Surrogate-model predictions

Formula, Case, Method, Binding energy associated with Zr_Hf(0) + Na_i(0) → Zr_Hf–Na_i(0) [eV]
m-HfO2, complex of Zr replacing a Hf atom and interstitial Na, ML-HSE06, 0.33